Estimates, from a fitted model

Columns: ML-estimated total thermal conductivity [W/(cm K)]; ML-estimated elastic modulus [GPa]; ML-estimated characteristic Debye temperature [kelvins]; ML-estimated Vickers hardness [GPa]; ML-estimated formation energy [eV/atom]
PdOsP is 0.185 195 290 7.4 -0.39
CuAs₂ is 0.127 105 300 5.0 -0.07
ZnCr₀.₈₂Fe₁.₁₈O₄ is 0.066 191 550 10 -1.98
LuAl₂.₉₉Ga₀.₀₁ is 0.80 152 410 1.7 -0.43
ScCd2Bi2 is 0.079 54 160 1.2 -0.31
K4MgCl6 is 0.0137 26.7 240 0.40 -2.29
PtF₂ is 0.091 64 220 2.7 -1.22
CdLa₂Se₄ is 0.0125 59 200 2.3 -1.81
Ta₂S₅ is 0.0299 70 240 3.8 -1.01
Re₀.₂₃W₀.₇₇O₃ is 0.0437 166 350 7.3 -2.04
CuN₄S₄Br₂ is 0.0204 18.8 180 1.4 0.26
Si₀.₉₄Al₀.₀₆O₁.₉₇₂H₀.₀₁₆ is 0.056 110 630 12 -3.12
Cd0.86Hg0.14Se is 0.0174 43.5 180 0.9 -0.65
Cd₂Si is 0.074 83 270 3.1 0.02
cubic Ir₀.₈₅₅₄Cr₀.₀₅₄₆Se₂ (Pa3̄) is 0.0341 124 250 5.0 -0.41
HfV4Te4 is 0.0212 74 230 3.1 -0.60